Properties predicted by machine learning for known or invented materials (not calculations):

Task: estimate the ML-DFT (r2SCAN) result for Ag1 Al1 Ba1 Mg1 (R3m).
Answer: Pugh's ductility index (B/G) 2.01

Q: What does ML-DFT (r2SCAN) give for F12 Sn1 Ti2 (P1)?
A: The Pugh's ductility index (B/G) is 1.183.